Estimated by a model fitted to DFT

We ran surrogate DFT-HSE06 on W on Hf's site next to interstitial Li in monoclinic HfO2 (P21/c) and found that its binding energy (positive if they attract) (W_Hf(0) + Li_i(+1) → W_Hf–Li_i(+1)) is 0.15 eV.
We ran ML-estimated DFT-HSE06 on Ag on Cd's site next to interstitial Na in zinc-blende CdTe (F-43m) and found that its binding energy (positive if they attract) (Fermi level at mid-gap) is 0.45 eV.
We ran surrogate DFT-HSE06 on Sr on Zr's site next to interstitial K in monoclinic ZrO2 (P21/c) and found that its binding energy (positive if they attract) (Fermi level at mid-gap) is 0.65 eV.
When a lithium interstitial complexed with a gallium interstitial in wurtzite gallium nitride is calculated with estimated DFT-HSE06, the binding energy (positive if they attract) (between neutral defects) is 0.39 eV.